Surrogate-model predictions

compound & method & remark & interface separation energy [J m⁻²] \\
\hline
CuAl(001) [C2/m] grown on NaCl(100) [Fm3̄m] & surrogate r2SCAN+rVV10 & this method failed a lab check: work of separation & 0.5 \\
CdP₂(110) [Pna2₁] grown on GaN(101̄0) [P6₃mc] & surrogate r2SCAN+rVV10 & - & 1.1 \\
TiW(110) [Fd3̄m] [bcc (110)] grown on Ag₂GeO₃(011) [P2₁2₁2₁] & surrogate r2SCAN+rVV10 & this method failed a lab check: work of separation & 4.4 \\
VB(111) [Cmcm] grown on FeAs₂(010) [Pnnm] & surrogate r2SCAN+rVV10 & this method failed a lab check: work of separation & 2.4 \\